Estimates, from a fitted model

compound | ML-estimated band gap energy [electron-volts]
BiI0.17Br0.83 (C2/m, #12) = 0.26
BeGe0.3Ce0.7N2 = 2.47
As2BaO14Te5 = 3.85
Li3PS3.76As0.24 = 3.24
Ho0.25Yb0.75CrO3 = 2.39
OSeTi = 0.51
Nd0.9Ho0.1Ni0.92Sb (F-43m, #216) = 0.22
SiRuSe4 = 1.17